Task: estimate the ML-DFT (r2SCAN) result for TlBiPSeO8 in P-1 (remark: without LO-TO splitting).
Answer: maximum zone-center phonon frequency (no LO-TO splitting) 1062 cm^-1

Task: estimate the ML-DFT (r2SCAN) result for In1 S21 Si3 Y9 in R3, no. 146 (remark: without LO-TO splitting).
Answer: maximum zone-center phonon frequency (no LO-TO splitting) 545 cm^-1

Q: What does ML-r²SCAN+rVV10 give for Bi3 Ca1 Mg6 P3 Sr2 in P-1, no. 2 (remark: without LO-TO splitting)?
A: The maximum zone-center phonon frequency (no LO-TO splitting) is 346 cm^-1.

Q: What does ML-r²SCAN+rVV10 give for As8 Ba1 Hg7 N8 in C2/m, no. 12 (remark: without LO-TO splitting)?
A: The maximum zone-center phonon frequency (no LO-TO splitting) is 1534 cm^-1.

Q: What does ML-DFT (r2SCAN) give for La4Y2Ga4Si2Sn9 in I-4m2 (remark: without LO-TO splitting)?
A: The maximum zone-center phonon frequency (no LO-TO splitting) is 295 cm^-1.

Q: What does ML-r²SCANh give for B2 S4 Sr1 in Cc, no. 9 (remark: without LO-TO splitting)?
A: The maximum zone-center phonon frequency (no LO-TO splitting) is 901 cm^-1.

Task: estimate the ML-DFT (r2SCAN) result for Al2 Ca1 F14 Mg1 Pb2 in C2/c, no. 15 (remark: without LO-TO splitting).
Answer: maximum zone-center phonon frequency (no LO-TO splitting) 644 cm^-1

Q: What does ML-DFT (r2SCAN) give for As5 Hf1 Mg23 N9 Sb4 Zn2 in Pc, no. 7 (remark: without LO-TO splitting)?
A: The maximum zone-center phonon frequency (no LO-TO splitting) is 618 cm^-1.

Q: What does ML-DFT (r2SCAN) give for Fe2 O5 Pb1 in Pmmn, no. 59 (remark: without LO-TO splitting)?
A: The maximum zone-center phonon frequency (no LO-TO splitting) is 693 cm^-1.

Q: What does ML-DFT (r2SCAN) give for B2 Ir1 in I4/mmm, no. 139 (remark: without LO-TO splitting)?
A: The maximum zone-center phonon frequency (no LO-TO splitting) is 813 cm^-1.

Task: estimate the ML-r²SCAN+rVV10 result for calcium lanthanum sulfide in Pnma, no. 62 (remark: without LO-TO splitting).
Answer: maximum zone-center phonon frequency (no LO-TO splitting) 319 cm^-1

Task: estimate the ML-DFT (r2SCAN) result for Al1 Cd1 S7 Y3 in P-3m1, no. 164 (remark: without LO-TO splitting).
Answer: maximum zone-center phonon frequency (no LO-TO splitting) 454 cm^-1